Within ML-DFT-HSE06, Ga4Se3S3 [Imm2, orthorhombic] is found to have a sub-bandgap reflectance of 0.18.
Zr2Be3Al10C11 [I4/m, tetragonal] was studied in ML-DFT-HSE06, where its sub-bandgap reflectance equals 0.25.
K2HgSnSe4 [I-42m] was studied in ML-DFT-HSE06, where its sub-bandgap reflectance equals 0.17.
CsMgF3 [P63/mmc, hexagonal] was studied in ML-r2SCAN and r2SCAN+rVV10, where its sub-bandgap reflectance equals 0.038.
Within ML-DFT-r2SCAN, Hg9O2F14 [P-3, trigonal] is found to have a sub-bandgap reflectance of 0.10.
Within ML-DFT-HSE06, SrTi6O13 [Pbcm, orthorhombic] is found to have a sub-bandgap reflectance of 0.15.
Na3Ti(NO3)F6 [P63/mmc] was studied in ML-DFT-r2SCAN, where its sub-bandgap reflectance equals 0.036.
BaC2O2N2 [R3c, rhombohedral] was studied in ML-DFT-HSE06, where its sub-bandgap reflectance equals 0.07.
Sr3AgSbO6 [R-3c] was studied in ML-DFT-HSE06, where its sub-bandgap reflectance equals 0.10.
Li2CaZnF6 [Cc] was studied in ML-DFT-HSE06, where its sub-bandgap reflectance equals 0.032.
Within ML-r2SCAN+U and HSE06, Ni2Nb2O7 [C2/m, monoclinic] is found to have a sub-bandgap reflectance of 0.12.
CrPtTeO6 [R-3] was studied in ML-r2SCAN+U and HSE06, where its sub-bandgap reflectance equals 0.16.
Within ML-DFT-r2SCAN, Ag2HgSiS4 [P21/m, monoclinic] is found to have a sub-bandgap reflectance of 0.20.
Fr3BeH5 [I4/mcm] was studied in ML-DFT-HSE06, where its sub-bandgap reflectance equals 0.08.
Within ML-r2SCAN and r2SCAN+rVV10, GaGeTl [R-3m, rhombohedral] is found to have a sub-bandgap reflectance of 0.45.
AgCoAl2S4 [I-42m, tetragonal] was studied in ML-DFT-r2SCAN, where its sub-bandgap reflectance equals 0.19.